Estimates for ideal, clean interfaces

cubic ZrRh3(100) on top of CrB-type NiB(110)
functional: ML-estimated r²SCAN+rVV10
ideal work of separation: 4 J/m^2

orthorhombic Co2Si(101) on top of TiSi2(001) [Fddd]
functional: ML-estimated r²SCAN+rVV10
ideal work of separation: 4.5 J/m^2

orthorhombic Y4C5(110) on top of rhombohedral RbLuO2(10-14)
functional: ML-estimated r²SCAN+rVV10
remark: this method failed a lab check: work of separation
ideal work of separation: 0.8 J/m^2

Cr(110) on MoO2(100) (tugarinovite structure)
functional: ML-estimated r²SCAN+rVV10
remark: this method has passed no lab check, and failed one on pairs that react
ideal work of separation: 2.8 J/m^2

CsCl-type LiTl(111) on top of ilmenite-type CaSnO3(0001)
functional: ML-estimated r²SCAN+rVV10
remark: this method failed a lab check: work of separation
ideal work of separation: 1.2 J/m^2

bcc Mo(111) on top of fluorite-type NiSi2(111)
functional: ML-estimated r²SCAN+rVV10
ideal work of separation: 4.1 J/m^2

Pm-3m AuZn(100) on P-3m1 Ho2O2Se(01-11)
functional: ML-estimated r²SCAN+rVV10
remark: this method failed a lab check: work of separation
ideal work of separation: 1.2 J/m^2

half-Heusler NdPdBi(110) on top of cubic ZnSe(110)
functional: ML-estimated r²SCAN+rVV10
ideal work of separation: 0.9 J/m^2

cubic YP(100) on top of cubic MnO(100)
functional: ML-estimated r²SCAN+rVV10
remark: this method failed a lab check: work of separation
ideal work of separation: 1 J/m^2

fcc Au(111) on top of tetragonal KAlF4(102)
functional: ML-estimated r²SCAN+rVV10
remark: this method failed a lab check: work of separation
ideal work of separation: 0.3 J/m^2

I41/amd Sn(110) on Cmcm SrSn(010)
functional: ML-estimated r²SCAN+rVV10
ideal work of separation: 0.9 J/m^2

trigonal BaMg2Sb2(0001) on top of zinc-blende BeTe(111)B
functional: ML-estimated r²SCAN+rVV10
ideal work of separation: 0.9 J/m^2

tetragonal ZrS(001) on top of fcc Pd(110)
functional: ML-estimated r²SCAN+rVV10
ideal work of separation: 2.3 J/m^2

trigonal Er2O2Se(0001) on top of cubic BP(100)
functional: ML-estimated r²SCAN+rVV10
ideal work of separation: 1.9 J/m^2

hcp Er(0001) on top of B2 HoRh(111)
functional: ML-estimated r²SCAN+rVV10
ideal work of separation: 3.2 J/m^2

hexagonal Zr3Al3C5(0001) on top of L21 Co2FeAl(111)
functional: ML-estimated r²SCAN+rVV10
ideal work of separation: 3.2 J/m^2

I4/mcm CuAl2(101) on Cmce KO(111)
functional: ML-estimated r²SCAN+rVV10
remark: this method failed a lab check: work of separation
ideal work of separation: 0.5 J/m^2

L12 VIr3(111) on top of orthorhombic Sr2Si(100)
functional: ML-estimated r²SCAN+rVV10
remark: this method failed a lab check: work of separation
ideal work of separation: 1.7 J/m^2

Fd-3m LaMg2(100) on Fm-3m HfO2(111)
functional: ML-estimated r²SCAN+rVV10
remark: this method failed a lab check: work of separation
ideal work of separation: 1.3 J/m^2

B-terminated MgB2(0001) (aluminium diboride type) covered by Ga(010)
functional: ML-estimated r²SCAN+rVV10
remark: this method has passed no lab check, and failed one on pairs that react
ideal work of separation: 3.2 J/m^2

Pnnm PtGe2(010) on P-4m2 InGaSb2(001) [zincblende (100)]
functional: ML-estimated r²SCAN+rVV10
remark: this method failed a lab check: work of separation
ideal work of separation: 1.1 J/m^2

P21/m TaS3(10-2) on Pnma NiSi(001)
functional: ML-estimated r²SCAN+rVV10
ideal work of separation: 1.3 J/m^2

hexagonal AuSn(10-11) on top of tetragonal Ba2ZrO4(001)
functional: ML-estimated r²SCAN+rVV10
remark: this method failed a lab check: work of separation
ideal work of separation: 0.9 J/m^2

NaTl-type LiGa(110) on top of L12 Ni3Si(110)
functional: ML-estimated r²SCAN+rVV10
ideal work of separation: 3.5 J/m^2

Im-3m Mo(100) on Fm-3m Pb(100)
functional: ML-estimated r²SCAN+rVV10
ideal work of separation: 2.7 J/m^2

cubic BAs(100) on top of cubic KBr(110)
functional: ML-estimated r²SCAN+rVV10
ideal work of separation: 0.3 J/m^2

cubic BaMoO3(100) on top of tetragonal WSi2(001)
functional: ML-estimated r²SCAN+rVV10
ideal work of separation: 2.2 J/m^2

α-Al(111) on top of trigonal GaAsO4(01-12)
functional: ML-estimated r²SCAN+rVV10
remark: this method failed a lab check: work of separation
ideal work of separation: 1.6 J/m^2

Y2Si2O7(110) (thortveitite type) covered by RuAl(110)
functional: ML-estimated r²SCAN+rVV10
remark: this method failed a lab check: a work of adhesion's change between two substrates
ideal work of separation: 1.1 J/m^2

orthorhombic ZrPtGe(001) on top of cubic PbTiO3(100)
functional: ML-estimated r²SCAN+rVV10
remark: this method failed a lab check: work of separation
ideal work of separation: 1.6 J/m^2

hexagonal AlB2(0001) on top of NiAs-type RhTe(10-10)
functional: ML-estimated r²SCAN+rVV10
ideal work of separation: 2.2 J/m^2

tetragonal FePt(001) on top of orthorhombic Sb2S3(101)
functional: ML-estimated r²SCAN+rVV10
remark: this method failed a lab check: work of separation
ideal work of separation: 2.8 J/m^2